Surrogate-model predictions

crystal, theory, remark, work of separation [J/m²]
potassium chloride (110) with a cobalt aluminide (110) overlayer, ML-r²SCAN+rVV10, this method failed a lab check: a work of adhesion's change between two substrates, 0.38
lithium oxide (111)/Cu2CdSnTe4(103) interface, ML-r²SCAN+rVV10, -, 0.27
P4/mmm MnGa(001) on I41md TaAs(103), ML-r²SCAN+rVV10, -, 3.03
HoRh(111)/diplatinum silicide (112) interface, ML-r²SCAN+rVV10, -, 3.45
nickel(II) sulfide (11-20)/BaMoO3(110) interface, ML-r²SCAN+rVV10, -, 1.41
hafnium(0001)/LaZn(100) interface, ML-r²SCAN+rVV10, -, 2.94
tungsten disilicide (001)/AuSn(10-11) interface, ML-r²SCAN+rVV10, -, 2.23
praseodymium dihydride (111)/boron arsenide (111)B interface, ML-r²SCAN+rVV10, this method failed a lab check: work of separation, 1.78